Calculated results with some random noise added

- MoS2 in P63/mmc, interstitial Li diffusion, bulk 2H, charge +1: approximate r2SCAN energy barrier for diffusion (excluding formation) (within the (0 0 1) plane) 0.5 eV
- polar orthorhombic HfO2, Al_Hf-V_Hf pair carrying total charge -5: approximate HSE06 (remark: The guest and the vacancy have formal charges of one sign, so they may repel, and be kept together only by the definition) migration barrier (along [0 0 1]) 2.23 eV
- BAs, interstitially diffusing K carrying total charge +1, zinc-blende: approximate r2SCAN kinetic barrier to long-range diffusion (in all three dimensions) 0.84 eV
- ZrO2 in P21/c, interstitially diffusing Ti in the +2 charge state, monoclinic: approximate r2SCAN (remark: If the spin changes on the way, to 2 unpaired electrons, the barrier in HSE06 could be as low as 2.35 eV) migration barrier (along [1 0 1]) 2.59 eV
- BN in P63/mmc, Mn(i)^+2, hexagonal, unpaired electrons: 5: approximate r2SCAN migration barrier (within the (0 0 1) plane) 0.62 eV
- quartz-type GeO2, S interstitial in the +2 charge state: approximate HSE06 migration barrier (in all three dimensions) 0.84 eV
- Pt in Fm-3m, C_i, fcc: approximate r2SCAN migration energy (in all three dimensions) 1.27 eV
- ZnS, 0 state of interstitially diffusing He, zinc-blende: approximate r2SCAN migration barrier (in all three dimensions) 0.66 eV
- tetragonal SrTiO3, interstitial Hf atom in charge state +4: approximate HSE06 activation energy for migration (in all three dimensions) 2.86 eV
- Sc2O3 in Ia-3, interstitial N diffusion, bixbyite, charge +3: approximate r2SCAN migration enthalpy (in all three dimensions) 0.38 eV
- InP, B_In–V_In complex, q = -3, zinc-blende: approximate HSE06 hopping barrier for long-range diffusion (in all three dimensions) 3.47 eV
- ZrSiO4, Cl_O with a neighbouring V_O in the +3 charge state, zircon-type: approximate r2SCAN activation energy for migration (in all three dimensions) 3.14 eV
- InGaAs2 in P-4m2, Zn on interstitial sites in the +2 charge state, ordered zinc-blende: approximate r2SCAN rate-limiting migration barrier (within the (0 0 1) plane) 0.71 eV
- orthorhombic YF3, mobile interstitial Al [+1]: approximate r2SCAN kinetic barrier to long-range diffusion (along [0 1 0]) 0.53 eV
- silicon, interstitial Au atoms carrying total charge +1: approximate HSE06 long-range migration barrier (in all three dimensions) 0.62 eV
- β-Ga2O3, -1 state of diffusing Br interstitials: approximate r2SCAN (remark: In r2SCAN a form with the displaced host atom further from the guest, or the host further rearranged, lies up to 0.2 eV below the lowest compact form) kinetic barrier to long-range diffusion (along [0 1 0]) 0.41 eV
- hexagonal La2O3, Cu atom at an interstitial site with charge +2, unpaired electrons: 1: approximate r2SCAN (remark: The lowest form's or the saddle's largest moves, in the smaller cell and then in HSE06, add up to over 0.8 Å, so HSE06's value is less sure) migration energy (within the (0 0 1) plane) 0.15 eV
- ZnSe in F-43m, +1 state of B in interstitial configuration, zinc-blende: approximate r2SCAN migration barrier (in all three dimensions) 0.79 eV
- SiO2, Ca interstitial carrying total charge +2, α-quartz: approximate HSE06 energy barrier for diffusion (excluding formation) (along [0 0 1]) 0.11 eV
- ZrN in Fm-3m, Co_Zr bound to a nearest-neighbour Zr vacancy, rock-salt: approximate r2SCAN (remark: The lowest form has the vacancy as far from the guest as the definition allows, so they may repel, and be kept together only by the definition) energy barrier for diffusion (excluding formation) (in all three dimensions) 3.16 eV
- CdTe in F-43m, Sc migration by the vacancy mechanism, zinc-blende, on Cd's site, paired with a vacancy of Cd, charge -1: approximate r2SCAN migration barrier (in all three dimensions) 0.64 eV
- TiO2 in P42/mnm, diffusing Ni interstitials with charge +2, rutile, unpaired electrons: 2: approximate r2SCAN (remark: By the program's test, r2SCAN's top is a crossing of two electronic states, and not a smooth saddle) migration barrier (along [0 0 1]) 0.66 eV
- GaAs in F-43m, vacancy-mediated Se diffusion, zinc-blende, on As's site, paired with a vacancy of As, charge +2: approximate r2SCAN (remark: The guest and the vacancy have formal charges of one sign, so they may repel, and be kept together only by the definition) kinetic barrier to long-range diffusion (in all three dimensions) 2.36 eV
- GaP, diffusing Sn interstitials carrying total charge +2, zinc-blende: approximate r2SCAN hopping barrier for long-range diffusion (in all three dimensions) 1.17 eV
- wurtzite BeO, Ca interstitial in the +2 charge state: approximate r2SCAN (remark: r2SCAN's barrier changed by +0.30 eV from the smaller supercell to the larger, so it may not be converged in the cell's size) kinetic barrier to long-range diffusion (within the (0 0 1) plane) 2.11 eV
- GaN in P63mc, Sb migration by the interstitial mechanism, wurtzite, charge -1: approximate r2SCAN (remark: In r2SCAN a form with the displaced host atom further from the guest, or the host further rearranged, lies up to 0.3 eV below the lowest compact form) rate-limiting migration barrier (within the (0 0 1) plane) 2.07 eV